Learned estimates of DFT results for known or invented materials

When NiZr₂Rh (space group Immm, no. 71) is calculated with ML-r2SCAN meta-GGA, the predicted bandgap energy is 0.00 eV.
When La₂ScAl₃In₆Se₁₈ (space group P3̄1c, no. 163) is calculated with ML-HSE06 hybrid DFT, the predicted bandgap energy is 2.43 eV.
We ran ML-HSE06 hybrid DFT on Sr7Ag8Mg(AsS4)8 (space group Cm) and found that its ΔE_f is -0.75 eV/atom.
We ran ML-r2SCAN meta-GGA on YCuMgS₃ (space group Cc, no. 9) and found that its conduction-band effective mass is 0.73 m_0.
When Sr₃NiGe₆Ir₂Pd₃ (space group Pmc2₁, no. 26) is calculated with ML-r2SCAN meta-GGA, the predicted bandgap energy is 0.00 eV.
When In₆O₃(VO₄)₄ (space group C2, no. 5) is calculated with ML-PBE0, the ΔE_f is -2.04 eV/atom.
We ran ML-DFT (PBEsol) on ZnNiAgRhC2 (space group Fmmm) and found that its bulk modulus B is 171 GPa.
When the La₂NbN₃ (1 0 0) surface (space group C2/m, no. 12) is calculated with ML-r2SCAN meta-GGA, the surface energy is 0.82 J m-2.
When TaAg3Te2S2 (space group P3m1) is calculated with ML-r2SCAN+rVV10, the bulk modulus B is 29.7 GPa.
When the CdIn₂SnP₄ (2 1 3) surface (space group I4̄2m, no. 121) is calculated with ML-r2SCAN meta-GGA, the surface energy is 0.80 J m-2.
We ran ML-HSE06 hybrid DFT on KGeICl₂ (space group P2₁/m, no. 11) and found that its predicted bandgap energy is 3.06 eV.
We ran ML-r2SCAN meta-GGA on Ac6YAsO13 (space group Cmcm) and found that its static k value is 22.5.
We ran ML-r2SCAN meta-GGA on indium in cobalt at 750 K and found that its grain-boundary segregation free energy ΔG_seg is -0.68 eV.
We ran ML-r2SCAN+rVV10 with HSE06 band edges on Pm-3m ScPt3(110) on Fm-3m BaS(100) (remark: this method failed a lab check) and found that its n-type Schottky barrier is 0.80 eV.
When K migration by the vacancy mechanism in K2RuSNI5 (space group Pnma) (charge: 1, path: the easiest) is calculated with ML-HSE06 on a learned potential's paths, the migration energy ΔE_m is 0.55 eV.
When the orthorhombic PbBi₂S₄ (001)/tetragonal AgGaSe₂ (101) interface is calculated with ML-r2SCAN+rVV10 with HSE06 band edges, the E_v(PbBi₂S₄) - E_v(AgGaSe₂) is -0.57 eV.
When In (101) on a ZrSi (210) (FeB type) substrate is calculated with ML-r2SCAN+rVV10 (remark: this method failed a lab check), the W_sep is 1.63 J m-2.
When the KTaO₃/Ba₀.₅Ca₀.₅Hf₀.₅Ti₀.₅O₃ heterojunction, coherently strained to (001)-oriented Ba₀.₅Ca₀.₅Hf₀.₅Ti₀.₅O₃ is calculated with an ML model of a dielectric-dependent hybrid + SOC (remark: this method failed a lab check), the E_c(Ba₀.₅Ca₀.₅Hf₀.₅Ti₀.₅O₃) - E_c(KTaO₃) is 0.63 eV.
When the orthorhombic ZrSi₂ (010)/cubic CaS (100) contact is calculated with ML-r2SCAN+rVV10 with HSE06 band edges (remark: this method failed a lab check), the n-type Schottky barrier is 0.53 eV.
We ran ML-r2SCAN+rVV10 with HSE06 band edges on the cubic Al (100)/orthorhombic Nd₂S₃ (101) contact, coincidence cell 2 (remark: this method failed a lab check; 4f levels left out) and found that its n-type Schottky barrier is -0.09 eV.
We ran ML-r2SCAN meta-GGA on BaPtAuGaSn (space group P4/nmm, no. 129) and found that its plasma energy is 4.40 eV.
When nickel pyroarsenate (space group Cm, no. 8) is calculated with ML-HSE06 hybrid DFT, the clamped-ion dielectric permittivity ε(∞) is 3.43.
When TiN (001) on a ZnWO₄ (010) (wolframite type) substrate is calculated with ML-r2SCAN+rVV10 (remark: this method failed a lab check), the W_sep is 1.10 J m-2.
We ran ML-r2SCAN+D3 on Si₃₇Te₄₈S₁₅ glass (remark: a learned potential made the glass) and found that its predicted bandgap without tail states is 1.58 eV.